Provenance: each value below was estimated by a machine-learned model emulating the named method, and none was calculated or measured. Some random noise has been added.

Q: What is the surrogate r2SCAN work of separation after relaxation for TiAl(101) in contact with AlF3(01-12) (rhombohedral trifluoride structure) across an interface containing Mg impurities at 4.9e14 cm⁻² (remark: not checked against measurements)? A: 0.7 J/m2.
In this work, the relaxed separation work for Sn(100)/TaN(10-11) (ε-TaN structure) with 5.4 atoms of Al per square nanometre between film and substrate (remark: not checked against measurements) at the surrogate r2SCAN level is 1.3 J/m².
As for Cu3Au(111) deposited over Mg at a dose of 8.2e14 cm^-2 on rutile-type IrO2(101) (remark: not checked against measurements), the work of separation (relaxed separated slabs minus the joined interface, per unit area, with the impurity on its preferred side) with surrogate r2SCAN comes out at 1.07 J/m2.
The entry for a layer of Cu(001) on a substrate of shcherbinaite-type V2O5(001) with 4.9e14 B atoms per square centimetre sandwiched between them (remark: this method failed a lab check: a work of adhesion's change between two substrates) records the surrogate r2SCAN+rVV10 relaxed separation work (lower of the values for leaving the impurity on the film or on the substrate) as about 1.4 J/m2.
The short answer is that the surrogate r2SCAN+rVV10 relaxed work of separation for an overlayer of Bi(0001) on HfSi2(111) (C49 structure) with 7.0 B atoms per square nanometre at the buried interface (remark: this method has passed no lab check, and failed one on pairs that react) is 0.66 J/m².
We report the surrogate r2SCAN relaxed work of separation (cost per unit area of detaching the film, with the impurity on the more favourable face) for the RuAl(110)/α-MoB-type WB(112) boundary decorated with N at an areal density of 5.2 nm^-2 (remark: not checked against measurements) as 3.06 J/m².
Within the surrogate r2SCAN+rVV10 approximation, the relaxed film-substrate work of separation for Ga(010) in contact with rock salt-type NaF(001) across an interface containing 7.7 atoms of O per square nanometre (remark: this method failed a lab check: a work of adhesion's change between two substrates) takes the value about 0.7 J/m².
Going by surrogate r2SCAN, the interfacial work of separation (both surfaces relaxed, impurity retained by the one that binds it more strongly) for the interface between Au(001) and caesium chloride-type RuSi(110) containing a sheet density of 8.4e14 S atoms per cm² (remark: not checked against measurements) should be about 0.45 J/m2.
Note on an overlayer of NiAl(110) on VSi-ended A15-type V3Si(001) with Si at 0.67 monolayer coverage at the buried interface (remark: this method has passed no lab check, and failed one on pairs that react): work of adhesion (energy per area to part the interface into relaxed surfaces, leaving the impurity where the energy is lower) with surrogate r2SCAN+rVV10 is about 2.8 J/m2.
What does surrogate r2SCAN+rVV10 give for the work of adhesion (energy per area to part the interface into relaxed surfaces, leaving the impurity where the energy is lower) of Bi(0001) on Ta-ended TaB2(0001) (aluminium diboride structure) with 6.5e14 Cl atoms per square centimetre trapped beneath the film (remark: this method has passed no lab check, and failed one on pairs that react)? 0.4 J/m2.
